Estimates, from a fitted model

# ML-estimated band gap [electron volts]; ML-estimated melting point [kelvins]
Ag5As(S2Cl)2 2.08, 768
LiSrPSe4 2.59, 1026
LaO2 4.47, 2513
Zn(ClO3)2 6.94, 466
tetragonal Ca2Fe2GeO7 (P-42_1m, #113) 2.49, 1594
Eu2Sn3N3F7 2.11, 1274
LuCeSe3 1.13, 1821
Te1.99S0.01Os 0.33, 1754
La0.8Y0.2H3 2.08, 1298
Li0.01K2.99NaMo2O8 4.69, 1089
As2SCl2O11 4.61, 469
NaTaN2 2.14, 1866
P13S34 3.05, 537
Ba0.4Pb0.6Se 1.23, 1363
Tl2SbScTe4 0.47, 1064
MgNb3O8 3.62, 1874
Mg3Al3N5 4.49, 2059
GeH6S2O9 6.23, 471
ordered AgGe0.5Sn0.5Se2 1.16, 867
KTiAs0.5P0.5O5 3.28, 1314
Na0.5Sn0.05Ge0.95Pb1.75S4 2.03, 1011
monoclinic K1.4Cs0.6FeGe3Se8 (P2_1, #4) 1.88, 922
Na2PdO2 1.69, 1285
Sr1.83Ca0.05Nb15O32 0.62, 1946
NaB3As2Se10 2.10, 707
Eu(CsSe)2 2.12, 1270
NaAs(PS3)2 2.54, 671
Ti0.98Ge0.02S2 0.76, 1426
Mn2B2C10I2O11 3.91, 857
H2ZnSi3Se8 3.09, 724
K2HgSe2 2.38, 923
K2.96Li0.04AlO3 4.54, 1226